This document contains no calculations or measurements, only machine-learned estimates of what each named method would give. Some random noise has been added.

Estimated HSE binding energy of the complex for neutral defects (> 0 is attractive) for a complex of substitutional Sn and Pt at an interstitial site in Si: 0.4 eV.
The estimated HSE number for the binding energy (positive if they attract) (between neutral defects) of cadmium at a substitutional site paired with magnesium at a substitutional site in Si (silicon) is 1.0 eV.
Entry for the Zr_i defect at the interface that Si(001) forms with Y (remark: an idealized interface): estimated r²SCAN interfacial segregation energy = about -2.7 eV.
The relaxed interfacial work of separation that estimated r²SCAN assigns to the interface between Ag(111) and ruthenium diboride-structured OsB2(210) containing B at a coverage of 1.22 ML (remark: not checked against measurements) is 1.38 J m-2.
